README: all listed values are machine-learned estimates of what the stated method would give and should not be cited as calculations or measurements. Some random noise has been added.

If ML-predicted r2SCAN is used for the TiN (001)/PtSi (011) (MnP structure) stack with S at a dose of 2.6e14 cm^-2 between the layers (remark: not checked against measurements), the resulting impurity-modified work of separation is 0.4 J/m^2.
Applied to B-terminated VB2 (0001) (aluminium diboride structure) coated with Ba (110), with 5.0 atoms of S per square nanometre at the boundary (remark: not checked against measurements), ML-predicted r2SCAN gives the work of separation (relaxed separated slabs minus the joined interface, per unit area, with the impurity on its preferred side) as 2.13 J/m^2.
Entry for a layer of TiAl (101) on a substrate of HfO2 (001) (tetragonal zirconia structure) with N at a coverage of 1/3 ML sandwiched between them (remark: not checked against measurements): ML-predicted r2SCAN relaxed separation energy per unit area = 1.8 J/m^2.
The relaxed separation energy per unit area that ML-predicted r2SCAN+rVV10 assigns to a layer of Ag (001) on a substrate of MoO2 (100) (tugarinovite structure) with H at an areal density of 12.8 nm^-2 sandwiched between them (remark: this method has passed no lab check, and failed one on pairs that react) is about 1.1 J/m^2.
When Ni2Si (100) (Co2Si structure) covered first with an amount of B equivalent to 0.40 ML and then with Ta (110) (remark: not checked against measurements) is treated with ML-predicted r2SCAN, the interfacial work of separation (both surfaces relaxed, impurity retained by the one that binds it more strongly) is about 4.50 J/m^2.
We consider the Ni (001)/SrO-terminated SrTiO3 (001) (cubic perovskite structure) junction incorporating 2.6e14 atoms/cm² of Ti (remark: this method failed a lab check: a work of adhesion's change between two substrates), for which the ML-predicted r2SCAN+rVV10 interfacial work of separation is 1.6 J/m^2.
Next is a layer of Ru (0001) on a substrate of OsO2 (110) (rutile structure) with F at 8.3 atoms per nm² sandwiched between them (remark: not checked against measurements), where ML-predicted r2SCAN puts the impurity-modified work of separation at about 0.9 J/m^2.
Within ML-predicted r2SCAN+rVV10, the separation energy per unit area (after relaxation, impurity kept on the side that minimizes the energy) for the interface between Cu (111) and B2O3 (01-11) (trigonal boria structure) containing F at a dose of 2.6e14 cm^-2 (remark: this method failed a lab check: a work of adhesion's change between two substrates) comes to about 0.4 J/m^2.
Modelling the NiAl (110)/MoC (10-10) (tungsten carbide structure) stack with N at a coverage of 0.83 ML between the layers (remark: not checked against measurements) with ML-predicted r2SCAN, one finds that the work of adhesion (energy per area to part the interface into relaxed surfaces, leaving the impurity where the energy is lower) is about 2.0 J/m^2.
Result for an overlayer of Au (111) on Re-terminated ReB2 (0001) (rhenium diboride structure) with 5.9 atoms of Si per square nanometre at the buried interface (remark: not checked against measurements), ML-predicted r2SCAN level, impurity-modified work of separation: about 2.6 J/m^2.
Using ML-predicted r2SCAN, we find that the relaxed separation work (lower of the values for leaving the impurity on the film or on the substrate) for the Bi (0001)/ZrO2 (101) (tetragonal zirconia structure) stack with 9.5 atoms/nm² of B between the layers (remark: not checked against measurements) is about 0.68 J/m^2.
